Surrogate-model predictions

Within ML-r²SCAN+rVV10, MnIr (101) [P4/mmm] on top of RhSi (100) [P213] is found to have a work of separation of 3.6 J/m².
Within ML-r²SCAN+rVV10, P63/mmc Co(0001) on Pm-3m ScRh3(100) is found to have a work of separation of 4.15 J/m².